Output of a DFT surrogate for real and hypothetical materials (not first-principles results):

crystal & symmetry & case & method & remark & result \\
\hline
AlTaGe & I4mm, No. 107 & - & ML-HSE06 & - & estimated bandgap energy 0.00 eV \\
GaAlSb2 & I-42d & Mg on Al's site & ML-HSE06 & further charges may be stable & (0/-) charge transition level above the VBM 0.01 eV \\
Na$_{2}$SrAl$_{2}$SiO$_{12}$P$_{2}$ & I4$_{1}$/acd, No. 142 & - & ML-r2SCAN & - & electronic part of the relative permittivity (ε$_{el}$) 2.74 \\
Te2Mo3SeI & P-4m2 & - & ML-r2SCAN & - & bulk resistivity at room temperature 183 micro-ohm cm \\
Mn$_{2}$Ir$_{4}$O$_{7}$ & Cmce, No. 64 & - & ML-r²SCAN+U and HSE06 & - & static dielectric constant κ 12.5 \\
film of pentamolybdenum trisilicide on AlGaSb$_{2}$(110) & - & - & ML-r²SCAN with HSE06 band edges & this method failed a lab check & E$_{c}$ − E$_{F}$ at the interface 0.37 eV \\
AlGeP(0 1 0) surface & Imm2, No. 44 & - & ML-RPBE & - & ΔE_H (RPBE) 0.10 eV \\
R-3c PrAlO3(10-11) on P63mc BeO(10-10) & - & - & ML-r²SCAN+rVV10 with HSE06 band edges & 4f levels left out & VBO (PrAlO$_{3}$ − BeO) -0.36 eV \\
VSmZrC$_{2}$ & R3m, No. 160 & - & ML-r2SCAN & - & bulk modulus 138 GPa \\
Nb$_{2}$MgO$_{4}$ & Pbcn, No. 60 & F$_\text{O}$, at the defect's most favorable μ limit & ML-r²SCAN with HSE06 band edges & further charges may be stable & formation energy with the Fermi level at midgap 1.81 eV \\
Y on AlGaN2(0001) & - & - & ML-r²SCAN with HSE06 band edges & this method failed a lab check & E$_{c}$ − E$_{F}$ at the interface 1.03 eV \\
crystalline TaZrN2 on amorphous HfO2 & - & - & ML-r2SCAN & a learned potential made the glass; this method failed a lab check & Φ$_{m}$,eff 4.29 eV \\
monoclinic copper germanium selenide (010)/cubic boron arsenide (110) heterostructure & - & - & ML-r²SCAN+rVV10 with HSE06 band edges & - & VBO (Cu$_{2}$GeSe$_{3}$ − BAs) -0.05 eV \\
palladium(111) deposited on B-terminated CuAl2-type ditantalum boride (001) & - & - & ML-r²SCAN+rVV10 & this method failed a lab check & W$_{sep}$ 4.74 J m-2 \\
ZnMg$_{2}$Te$_{3}$ & Cc, No. 9 & As$_\text{Te}$, at the defect's most favorable μ limit & ML-r²SCAN+rVV10 with HSE06 band edges & further charges may be stable & formation energy with the Fermi level at midgap 0.43 eV \\
Y$_{67}$Si$_{33}$ glass (density 2.627 g/cm³) & - & - & ML-r²SCAN+rVV10 & a learned potential made the glass & Young's modulus 79 GPa \\
gallium(010) deposited on SnO2-terminated cubic perovskite-type barium stannate (001) & - & - & ML-r²SCAN+rVV10 with HSE06 band edges & - & E$_{c}$ − E$_{F}$ at the interface -0.29 eV \\
ZnZr$_{2}$As & Cmcm, No. 63 & neutral v$_\text{Zn}$, Zn-rich & ML-r2SCAN & - & formation enthalpy 1.99 eV \\
ML tin monoxide contacted by osmium(0001) & - & - & ML-r²SCAN+rVV10 with HSE06 band edges & this method failed a lab check & E$_{c}$ − E$_{F}$ at the interface 1.72 eV \\
Lu$_{2}$EuPo$_{4}$(0 0 1) surface & P2/m, No. 10 & - & ML-r²SCAN+rVV10 & - & E$_{vac}$ − E$_{F}$ 2.96 eV \\
cubic ruthenium aluminide (110) on top of cubic thorium dioxide (110) & - & - & ML-r²SCAN+rVV10 & this method failed a lab check & W$_{sep}$ 1.37 J m-2 \\
Pd$_{8}$Ag$_{3}$Cu$_{4}$Co$_{3}$ & P3$_{2}$21, No. 154 & - & ML-r2SCAN & - & estimated bandgap energy 0.00 eV \\
lithium(110) deposited on andalusite-type Al$_{2}$SiO$_{5}$(101) & - & - & ML-r²SCAN+rVV10 & this method failed a lab check & W$_{sep}$ 1.13 J m-2 \\
La$_{4}$N$_{2}$Se$_{3}$ & C2/c, No. 15 & Al$_\text{La}$ & ML-HSE06 & further charges may be stable & (+/0) charge transition level above the VBM 0.40 eV \\